Machine-learning estimates, not calculations

compound & functional & remark & work of separation [J/m²] \\
\hline
niobium pentoxide (110) covered by yttrium(0001) & ML-r2SCAN+rVV10 & this method failed a lab check: a work of adhesion's change between two substrates & 3.6 \\
tetragonal trinickel phosphide (100)/orthorhombic copper diselenide (101) interface & ML-r2SCAN+rVV10 & - & 2 \\
C-terminated Ti3AlC(111) covered by beryllium(0001) & ML-r2SCAN+rVV10 & this method has passed no lab check, and failed one on pairs that react & 3.9 \\
Pt(111) on Ta-ended TaN(10−11) (tungsten carbide structure) & ML-r2SCAN+rVV10 & this method has passed no lab check, and failed one on pairs that react & 5.3 \\
β-DyH2(111)/cubic germanium(111) interface & ML-r2SCAN+rVV10 & this method failed a lab check: work of separation & 1.7 \\
cubic SrHg(100)/cubic calcium(111) interface & ML-r2SCAN+rVV10 & - & 1.5 \\
hexagonal vanadium diboride (10-12)/tetragonal Rb2HgO2(110) interface & ML-r2SCAN+rVV10 & this method failed a lab check: work of separation & 2.9 \\
MgCu2-type ScNi2(110)/β-Li3Sb(110) interface & ML-r2SCAN+rVV10 & this method failed a lab check: work of separation & 2.2 \\
P-6m2 WC(10-10) on F-43m CuCl(110) & ML-r2SCAN+rVV10 & this method failed a lab check: work of separation & 1.3 \\
hexagonal yttrium disilicide (11-20)/orthorhombic Y3Ge4(001) interface & ML-r2SCAN+rVV10 & - & 1.5 \\
cubic yttrium monoselenide (100)/GdFeO3-type SRO(010) interface & ML-r2SCAN+rVV10 & - & 4.5 \\
tetragonal tin(110)/rhombohedral RbLaO2(0001) interface & ML-r2SCAN+rVV10 & this method failed a lab check: work of separation & 0.3 \\
Pnma Ca3SiO(001) on I4/mmm Ba2PbO4(110) & ML-r2SCAN+rVV10 & - & 1.8 \\
Fm-3m LaH2(111) on Pm-3m LiTl(110) & ML-r2SCAN+rVV10 & - & 1.1 \\
orthorhombic platinum digermanide (110)/tetragonal calcium hydride iodide (001) interface & ML-r2SCAN+rVV10 & this method failed a lab check: work of separation & 0.2 \\
tetragonal CoGa3(100)/tetragonal Ta3B2(100) interface & ML-r2SCAN+rVV10 & - & 4.7 \\